Estimates for ideal, clean interfaces

Crystal; Functional; Remark; Ideal work of separation (W_sep) [J/m2]
pyrite-type RuSe2 (100)/tetragonal AgAlSe2 (101); estimated r2SCAN+rVV10; -; 0.74
orthorhombic TiSi (110)/orthorhombic Ca2Si (001); estimated r2SCAN+rVV10; this method failed a lab check: work of separation; 1.94
hexagonal Zr (0001)/cubic BaS (100); estimated r2SCAN+rVV10; this method failed a lab check: work of separation; 1.18
tetragonal Si3Ge (210) [diamond structure (310)]/monoclinic As2S3 (010); estimated r2SCAN+rVV10; -; 0.98
hexagonal Zr (10-11)/hexagonal LiO (10-12); estimated r2SCAN+rVV10; this method failed a lab check: work of separation; 8.92
Fm-3m CeO2(111) on I-42m Ag2BaGeS4(100); estimated r2SCAN+rVV10; -; 0.59
cubic HfRu (111)/rhombohedral Al4C3 (0001); estimated r2SCAN+rVV10; this method failed a lab check: work of separation; 2.58
tetragonal Mo5Si3 (101)/monoclinic Nb2O5 (100); estimated r2SCAN+rVV10; this method failed a lab check: work of separation; 2.04
Cmcm VB(001) on P4mm BaTiO3(210); estimated r2SCAN+rVV10; this method failed a lab check: work of separation; 2.28
C15 YPt2 (110)/cubic PbS (110); estimated r2SCAN+rVV10; this method failed a lab check: work of separation; 1.53
cubic LaMg (110)/tetragonal LaCuOS (102); estimated r2SCAN+rVV10; this method failed a lab check: work of separation; 1.44
tetragonal Hf2Si (001)/tetragonal CrO2 (100); estimated r2SCAN+rVV10; -; 4.19